Estimates, from a fitted model

ML-estimated band gap [eV]:
LiAs0.99P0.01Se2, 1.14
LiP2S6Sm, 2.66
Y0.2Al0.8N, 4.48
Ca6OTe5 (C2/m, no. 12), 3.20
Bi3Te4CdI3, 0.83
RbCd0.8Mn0.2Cl3, 4.22
ZrS0.32Se1.68, 1.18
Ba2Si0.92Ge0.08O4, 6.03
Ba2GaNaS7Sm2, 2.88
In2Na2Se6Si, 2.64
Ge2KS6Sb, 2.47
InN0.96As0.04, 0.80
Ba2O2Se2Sr2Zn, 2.91
Fe2LaO6Y, 2.05
CsErFeGe2Te5, 0.62
GeNaPrTe4, 1.03
AlAs0.1Sb0.9, 1.61
Sn0.5Al0.5O2 (P42/mnm, no. 136), 4.79
MnIn1.5Ga0.5PbS5, 1.96
Ca3Zn2P1.28As0.72H4CS14, 3.11
KSbSe1.9S0.1, 1.48
Ia-3 Al0.2In1.8S3, 2.32
Ba4Ge3Te9Cl2, 1.04
Zn0.7Cd0.3O, 2.67